Properties predicted by machine learning for known or invented materials.

Formula; Space group; Case; Functional; Remark; Result
orthorhombic YLaTe₃; Cmcm; Hf replacing La, at the defect's most favorable μ limit; ML-r2SCAN+rVV10 with HSE06 band edges; further charges may be stable; formation energy with Fermi level in mid gap 0.96 eV
trigonal titanium disulphide; P-3m1; Cl replacing S, at the defect's most favorable μ limit; ML-r2SCAN+rVV10 with HSE06 band edges; further charges may be stable; formation energy with Fermi level in mid gap 0.00 eV
rhombohedral TiPbCs₂O₄; R-3m; Cs-on-Pb antisite, at the defect's most favorable μ limit; ML-r2SCAN with HSE06 band edges; further charges may be stable; formation energy with Fermi level in mid gap 0.38 eV
monoclinic GaBiTe; Cm; P replacing Te, at the defect's most favorable μ limit; ML-r2SCAN+rVV10 with HSE06 band edges; further charges may be stable; formation energy with Fermi level in mid gap 0.57 eV
rhombohedral BaSb₂B₂O₇; R32; Pr replacing Ba, at the defect's most favorable μ limit; ML-r2SCAN with HSE06 band edges; further charges may be stable; formation energy with Fermi level in mid gap 1.07 eV
triclinic Ag₃In₃S₂O₄; P-1; S-on-In antisite, at the defect's most favorable μ limit; ML-r2SCAN with HSE06 band edges; further charges may be stable; formation energy with Fermi level in mid gap 2.79 eV
monoclinic BiHSe₂O₆; Cc; Pb replacing Bi, at the defect's most favorable μ limit; ML-r2SCAN+rVV10 with HSE06 band edges; further charges may be stable; formation energy with Fermi level in mid gap -0.22 eV
Sc15P2S10N3O5; C2/m; S on O's site, in the growth that favours it most; ML-r2SCAN with HSE06 band edges; further charges may be stable; formation energy with Fermi level in mid gap 1.40 eV
monoclinic scandium orthoniobate; P2/c; Mo replacing Sc, at the defect's most favorable μ limit; ML-r2SCAN with HSE06 band edges; further charges may be stable; formation energy with Fermi level in mid gap -1.21 eV
Al2GeTe; I-42d; Si on Al's site; an ML model of the study of a defect (r2SCAN, against HSE06's band edges); further charges may be stable; defect's formation energy in mid-gap, under the growth that favours it 1.26 eV
monoclinic RbSb₂; C2/m; Sn replacing Sb, at the defect's most favorable μ limit; ML-r2SCAN+rVV10 with HSE06 band edges; further charges may be stable; formation energy with Fermi level in mid gap 0.19 eV
orthorhombic tungstia; Pnma; Nb replacing W; an ML model of the study of a defect (r2SCAN, against HSE06's band edges); further charges may be stable; defect's formation energy in mid-gap, under the growth that favours it 1.43 eV
hexagonal CuCaAs; P6₃/mmc; interstitial H, at the defect's most favorable μ limit; ML-r2SCAN with HSE06 band edges; further charges may be stable; formation energy with Fermi level in mid gap 0.50 eV
orthorhombic inverse perovskite Sr₃SiO; -; Li replacing Sr, at the defect's most favorable μ limit; ML-r2SCAN+rVV10 with HSE06 band edges; further charges may be stable; formation energy with Fermi level in mid gap 0.65 eV
Cu3NbSe2O2; Cmm2; Ti on Nb's site, in the growth that favours it most; ML-r2SCAN with HSE06 band edges; further charges may be stable; formation energy with Fermi level in mid gap -0.18 eV
monoclinic Cd₂MgSe₃; Cc; Cd vacancy defect, at the defect's most favorable μ limit; ML-r2SCAN+rVV10 with HSE06 band edges; further charges may be stable; formation energy with Fermi level in mid gap 1.94 eV
cubic NbGaBa₂O₆; Fm-3m; Co replacing Nb, at the defect's most favorable μ limit; ML-r2SCAN with HSE06 band edges; further charges may be stable; formation energy with Fermi level in mid gap 0.19 eV
Ba6Cd5Ga3Bi3Te4Se16; Cmc21; interstitial H, in the growth that favours it most; ML-r2SCAN+rVV10 with HSE06 band edges; further charges may be stable; formation energy with Fermi level in mid gap 1.28 eV
rhombohedral ZnCd₄Te₅; R3m; Al replacing Zn; an ML model of the study of a defect (r2SCAN+rVV10, against HSE06's band edges, with one trapped carrier's self-interaction removed); further charges may be stable; defect's formation energy in mid-gap, under the growth that favours it -0.05 eV
monoclinic diboron trioxide; C2/m; Sc replacing B, at the defect's most favorable μ limit; ML-r2SCAN with HSE06 band edges; further charges may be stable; formation energy with Fermi level in mid gap 2.17 eV
tetragonal hafnium zirconate; P-4m2; F replacing O, at the defect's most favorable μ limit; ML-r2SCAN with HSE06 band edges; further charges may be stable; formation energy with Fermi level in mid gap -1.61 eV
monoclinic Bi₂SrO₄; C2/m; interstitial Ni, at the defect's most favorable μ limit; ML-r2SCAN+rVV10 with HSE06 band edges; further charges may be stable; formation energy with Fermi level in mid gap 1.28 eV
orthorhombic iron ditelluride; Pnnm; Sb replacing Te, at the defect's most favorable μ limit; ML-r2SCAN with HSE06 band edges; further charges may be stable; formation energy with Fermi level in mid gap 0.38 eV
tetragonal ZnSrPF; P4/nmm; C replacing P, at the defect's most favorable μ limit; ML-r2SCAN with HSE06 band edges; further charges may be stable; formation energy with Fermi level in mid gap 2.60 eV